Estimates, from a fitted model

ML-estimated Debye temperature [kelvins]:
SnS0.4O0.6: 259
AuRuB: 285
Ca2Mn2CuP2O2: 352
InFe2P: 348
BaCo2: 169
Ca2Cr3(AsO)2 (I4/mmm): 342
Bi1.75Pb0.25Pd: 154
LiYb2Ni2: 205